Surrogate-model predictions

ML-r²SCAN+rVV10 run on Cu2HgSiSe4(010)/AgCuS(100) junction finished: work of separation = 0.5 J/m²